Machine-learning estimates for known or invented materials (not first-principles results):

| Crystal | Space group | Theory | Interband ε2 (5 eV) |
|---|---|---|---|
| TaNbIr2 | Pmma | ML-r2SCAN | 15.0 |